Surrogate-model predictions

{"compound": "film of CsICl₂(10-11) on HfSiO₄(110)", "method": "ML-estimated r²SCAN+rVV10", "work of separation [J/m²]": 0.5}
{"compound": "film of LiTl(110) on MgS(100)", "method": "ML-estimated r²SCAN+rVV10", "remark": "this method failed a lab check: work of separation", "work of separation [J/m²]": 0.51}